Neural-network predictions for real and hypothetical materials (not first-principles results):

ML-DFT-r2SCAN gives Sc2Co6B (R-3m) a states at the Fermi level of 0.67 per eV per atom.
ML-DFT-r2SCAN gives CaHfTa₂N₄ (Imma) a states at the Fermi level of 0.30 per eV per atom.